Machine-learning estimates, not calculations

When RhTe(10-10) on top of HfSi(001) is calculated with estimated r2SCAN+rVV10, the work of separation is 1.87 J/m². We ran estimated r2SCAN+rVV10 on Ir2P(110) on top of NiTe2(0001) and found that its work of separation is 1.7 J/m². When CoGa3(001) on top of YGe3(010) is calculated with estimated r2SCAN+rVV10, the work of separation is 2.47 J/m². When HfMo2(100) on top of rhombohedral LaAlO3(01-12) is calculated with estimated r2SCAN+rVV10 (remark: this method failed a lab check: work of separation), the work of separation is 2.81 J/m². We ran estimated r2SCAN+rVV10 on YCu5(0001) on top of PtSe2(0001) and found that its work of separation is 1.56 J/m². We ran estimated r2SCAN+rVV10 on ZrN(100) on top of cubic ZnS(110) (remark: this method failed a lab check: work of separation) and found that its work of separation is 1.02 J/m². We ran estimated r2SCAN+rVV10 on Hf(0001) in contact with YAlO3(010) (remark: this method failed a lab check: a work of adhesion's change between two substrates) and found that its work of separation is 3.17 J/m². We ran estimated r2SCAN+rVV10 on AgGaS2(101) on top of Sr2Ta2O7(010) and found that its work of separation is 0.48 J/m².